Estimated by a model fitted to DFT

ML-hybrid DFT (HSE06) predicts that the C_N-Ca_Ga associate in wurtzite gallium(III) nitride in P63mc has a binding energy (positive if they attract) (C_N(+1) + Ca_Ga(+1) → C_N–Ca_Ga(+2)) of 2.18 eV.
surrogate hybrid DFT (HSE06) predicts that the C_S-Re_Zn associate in zincblende zinc(II) sulfide has a binding energy (positive if they attract) (Fermi level at the valence band's top) of 0.18 eV.
estimated hybrid DFT (HSE06) gives the Li_B-Si_B associate in h-boron nitride a binding energy (positive if they attract) (Fermi level at the conduction band's bottom) of -0.14 eV.
ML-estimated hybrid DFT (HSE06) gives the La_Ga-v_Ga associate in zincblende gallium(III) arsenide in F-43m a binding energy (positive if they attract) (between neutral defects) of 0.66 eV.
surrogate hybrid DFT (HSE06) predicts that the Au_Si-Co_i associate in diamond cubic silicon in Fd-3m has a binding energy (positive if they attract) (Au_Si(-1) + Co_i(+1) → Au_Si–Co_i(0)) of 1.04 eV.
surrogate hybrid DFT (HSE06) predicts that the Sn_Ga-Cr_i associate in IGZO in P2/m (atomically ordered alloy) has a binding energy (positive if they attract) (between neutral defects) of 0.12 eV.
ML-predicted hybrid DFT (HSE06) predicts that the Sr_Zr-Na_i associate in monoclinic zirconium oxide in P21/c has a binding energy (positive if they attract) (Fermi level at mid-gap) of 0.6 eV.
ML-hybrid DFT (HSE06) gives In on Hf's site next to interstitial Fe in monoclinic HfO2 in P21/c a binding energy (positive if they attract) (In_Hf(-1) + Fe_i(+2) → In_Hf–Fe_i(+1)) of 0.81 eV.
ML-predicted hybrid DFT (HSE06) gives the Zn_La-O_i associate in A-type lanthanum(III) oxide a binding energy (positive if they attract) (Zn_La(-1) + O_i(+2) → Zn_La–O_i(+1)) of 0.85 eV.
ML-predicted hybrid DFT (HSE06) predicts that the Nb_Si-Ta_Hf associate in hafnium orthosilicate in I41/amd has a binding energy (positive if they attract) (Nb_Si(0) + Ta_Hf(0) → Nb_Si–Ta_Hf(0)) of 0.83 eV.
ML-estimated hybrid DFT (HSE06) predicts that C on Ge's site next to Si on Ge's site in rutile GeO2 in P42/mnm has a binding energy (positive if they attract) (C_Ge(0) + Si_Ge(0) → C_Ge–Si_Ge(0)) of 0.22 eV.
ML-predicted hybrid DFT (HSE06) gives the Mg_Zr-N_O associate in HZO in Pc (atomically ordered alloy) a binding energy (positive if they attract) (between neutral defects) of 2.89 eV.
estimated hybrid DFT (HSE06) predicts that the Na_In-P_In associate in cubic indium sesquioxide has a binding energy (positive if they attract) (Na_In(-1) + P_In(+2) → Na_In–P_In(+1)) of 1.6 eV.
ML-estimated hybrid DFT (HSE06) gives Ga on C's site next to a vacancy of Si in 4H-SiC in P63mc a binding energy (positive if they attract) (Ga_C(-1) + v_Si(0) → Ga_C–v_Si(-1)) of 3.4 eV.
ML-estimated hybrid DFT (HSE06) gives the N_O-Te_O associate in theta-aluminium oxide a binding energy (positive if they attract) (N_O(0) + Te_O(+1) → N_O–Te_O(+1)) of 1.81 eV.
ML-predicted hybrid DFT (HSE06) gives C on O's site next to Sr on Ga's site in β-Ga2O3 in C2/m a binding energy (positive if they attract) (C_O(+2) + Sr_Ga(-1) → C_O–Sr_Ga(+1)) of 1.28 eV.
ML-hybrid DFT (HSE06) gives the Mg_Si-N_O associate in zircon (ZrSiO4) a binding energy (positive if they attract) (Mg_Si(-1) + N_O(+1) → Mg_Si–N_O(0)) of 2.37 eV.
surrogate hybrid DFT (HSE06) predicts that the Br_Ge-Li_i associate in diamond-cubic germanium has a binding energy (positive if they attract) (Fermi level at mid-gap) of 0.23 eV.
estimated hybrid DFT (HSE06) gives interstitial K next to interstitial vanadium (V, which isn't a vacancy) in rutile TiO2 in P42/mnm a binding energy (positive if they attract) (K_i(+1) + vanadium_i(+3) → K_i–vanadium_i(+4)) of 0.04 eV.
ML-estimated hybrid DFT (HSE06) predicts that the C_O-Li_Si associate in low quartz (silicon dioxide) has a binding energy (positive if they attract) (between neutral defects) of 6.4 eV.
ML-estimated hybrid DFT (HSE06) gives the Ag_C-O_i associate in diamond (carbon) a binding energy (positive if they attract) (Fermi level at the valence band's top) of 3.22 eV.
ML-predicted hybrid DFT (HSE06) gives the Fe_Sc-Zr_Sc associate in C-type scandium(III) oxide a binding energy (positive if they attract) (Fe_Sc(+2) + Zr_Sc(+1) → Fe_Sc–Zr_Sc(+3)) of -0.42 eV.
estimated hybrid DFT (HSE06) gives the N_P-Cr_i associate in ZB indium(III) phosphide a binding energy (positive if they attract) (N_P(0) + Cr_i(+2) → N_P–Cr_i(+2)) of 0.2 eV.
surrogate hybrid DFT (HSE06) predicts that the Ca_Al-Li_i associate in w-aluminum nitride has a binding energy (positive if they attract) (Ca_Al(+1) + Li_i(+1) → Ca_Al–Li_i(+2)) of 0.03 eV.